Estimated by a model fitted to DFT

diamond, extra, interstitial C atom next to a K atom at an interstitial site / ML-HSE06 / energy released by the reaction C_i(0) + K_i(+1) → C_i–K_i(+1) 1.39 eV
α-quartz SiO2 in P3221, substitutional Y on the Si sublattice beside C substituting for Si / estimated HSE06 / binding energy (positive if they attract) (C_Si(0) + Y_Si(0) → C_Si–Y_Si(0)) 1.52 eV